ML-r2SCAN+rVV10 predicts that Br₅Li₃Pd(111) in P4/mbm has a surface energy of 0.30 J/m2.